Estimated by a model fitted to DFT

compound	symmetry	case	method	remark	result
orthorhombic Si2N2O	-	diffusion of interstitial ruthenium, net charge 0	surrogate HSE06	-	migration barrier 0.72 eV
c-Si	-	defect pair of interstitial silicon and substitutional tungsten	surrogate HSE06	shallow levels aren't counted	E_CBM - E(+2/+1) 1.08 eV
3C-SiC	#216	defect pair of a substitutional oxygen impurity at the silicon site and a substitutional chlorine impurity at the carbon site	ML-predicted HSE06	shallow levels aren't counted	E(+2/+1) - E_VBM 1.57 eV
tetragonal ZrO2	-	diffusion of interstitial cobalt, triply positive	estimated r²SCAN	-	migration barrier 2.63 eV